| Compound | Method | Remark | Work of separation [J/m²] |
|---|---|---|---|
| Si3Ge(112) [diamond structure (110)]/Ba2ZnBi2(110) junction | ML-r²SCAN+rVV10 | this method failed a lab check | 1.0 |
| Fm-3m Ag(100) on R-3m Bi2Te3(0001) | ML-r²SCAN+rVV10 | this method failed a lab check | 0.8 |
| P-3m1 Ho2O2Se(0001) on I4/mmm SnF4(001) | ML-r²SCAN+rVV10 | this method failed a lab check | 0.6 |
| Zr2InN(10-10)/In5C3N(0001) (P63/mmc) junction | ML-r²SCAN+rVV10 | this method failed a lab check | 1.1 |